Approximate values from a learned model for known or invented materials (not calculations)

ML-DFT (r2SCAN) run on hexagonal Sr3Ca5In4Ga6Ir (P-62m, hexagonal) finished: plasma frequency = 2.85 eV